| Compound | Theory | Remark | Young's modulus [GPa] |
|---|---|---|---|
| amorphous (B2O3)0.55(SiO2)0.45 | ML-r2SCAN+rVV10 | a learned potential made the glass | 32 |
| amorphous Si77Y17B6 oxynitride with 20% N | ML-r2SCAN+rVV10 | a learned potential made the glass | 94 |
| amorphous (Y2O3)0.444(Ta2O5)0.407(TiO2)0.148 | ML-r2SCAN+rVV10 | a learned potential made the glass | 107 |
| amorphous Fe71Co17Ni12 (at.%) | ML-DFT-r2SCAN | a learned potential made the glass; the modulus is about 15% above a fully relaxed glass's | 153 |